ML estimates for known or invented materials.

ML-r²SCAN+rVV10 with HSE06 band edges run on Zn(0001) on LaPO4(001) (monazite structure) finished: Schottky barrier to the conduction band = 2.97 eV
ML-r²SCAN+rVV10 with HSE06 band edges run on Rh (001)/β-gallia-structured Al2O3 (100) finished: Schottky barrier to the conduction band = 2.91 eV
ML-r²SCAN+rVV10 with HSE06 band edges run on Pt (111)/CaF2 (110) finished: Schottky barrier to the conduction band = 5.62 eV
ML-r²SCAN+rVV10 with HSE06 band edges run on Re (0001)/SrSnO3 (001) finished: Schottky barrier to the conduction band = 0.13 eV
ML-r²SCAN+rVV10 with HSE06 band edges run on Ru (0001)/YF3 (111) finished: Schottky barrier to the conduction band = 4.17 eV
ML-r²SCAN+rVV10 with HSE06 band edges run on Cd (0001)/tetragonal zirconia-structured ZrO2 (101) finished: Schottky barrier to the conduction band = 1.18 eV
ML-r²SCAN+rVV10 with HSE06 band edges run on La (111)/NaCl (110) finished: Schottky barrier to the conduction band = 1.36 eV
ML-r²SCAN+rVV10 with HSE06 band edges run on Sc (0001)/LiAlO2 (100) finished: Schottky barrier to the conduction band = 1.43 eV